Estimates for ideal, clean interfaces

Fd$\bar{3}$m HfMo$_2$ (110) on top of P6$_3$/mmc Ru (0001) by ML-estimated r²SCAN+rVV10 => work of separation 5.2 J/m²